monolayer BiOBr in contact with Ta2Se
functional: ML-r2SCAN+rVV10 with HSE06 band edges
remark: this method failed a lab check
Schottky barrier height for electrons: -0.41 eV

cubic BaZrO3 (100)/rhombohedral Al2O3 (01-12) heterointerface
functional: ML-r2SCAN+rVV10 with HSE06 band edges
valence band offset Ev(BaZrO3) − Ev(Al2O3): 0.42 eV

glassy Si0.48Al0.37Ta0.15O1.89
functional: ML-DFT (r2SCAN)
remark: a learned potential made the glass
E_form: -2.97 eV/atom

Ca2Ag2Ir (space group No. 58)
functional: ML-DFT (r2SCAN)
predicted band gap: 0.00 eV

LiGaMnO4 (space group No. 74)
functional: ML-r2SCAN+U
conduction-band effective mass: 1.69 m₀

TbLiP2 (space group No. 62), Li and P on each other's sites, charge: 0
functional: ML-DFT (r2SCAN)
site-exchange energy for two neighboring atoms: 2.30 eV

rhombohedral InBO3 (10-11)/polar orthorhombic ZrO2 (100) heterointerface
functional: ML-r2SCAN+rVV10 with HSE06 band edges
valence band offset Ev(InBO3) − Ev(ZrO2): 0.13 eV

LaAl0.5Y0.5O3/SrZrO3 on SrZrO3(001)
functional: an ML model of a dielectric-dependent hybrid + spin-orbit coupling
remark: this method failed a lab check
conduction band offset Ec(SrZrO3) − Ec(LaAl0.5Y0.5O3): -1.16 eV

K17O24N6 (space group No. 5)
functional: ML-r2SCAN+U
incompressibility: 21.8 GPa

a-La0.9Sr0.1O1.45 on top of SiGe3
functional: ML-r2SCAN with hybrid band edges
remark: a learned potential made the glass; this method failed a lab check
conduction band offset (CBO, La0.9Sr0.1O1.45 relative to SiGe3): 2.35 eV

SrGa2 (110) (space group No. 227)
functional: an ML model of the study of adsorption in HSE06+D4 (starting from r2SCAN's structures)
H adsorption energy (HSE06+D4): -0.37 eV

Al3Sc(111) on Li2SiO3(100) (lithium metasilicate structure)
functional: ML-r2SCAN+rVV10
remark: this method failed a lab check
work of separation: 0.51 J m⁻²

cubic CdF2 (110)/trigonal Nd2O2Se (01-11), coincidence cell 2
functional: ML-r2SCAN+rVV10
remark: this method failed a lab check
work of separation: 1.15 J m⁻²

ThO(CO3) (space group No. 51), neutral C vacancy (V(C)), C-rich growth conditions
functional: ML-DFT (r2SCAN)
formation enthalpy: 6.38 eV

Tl2MnCl6 (space group No. 8)
functional: ML-r2SCAN+U+rVV10
mh: 1.76 m₀

SrMgPdGa (space group No. 166)
functional: ML-DFT (r2SCAN)
plasma energy: 4.89 eV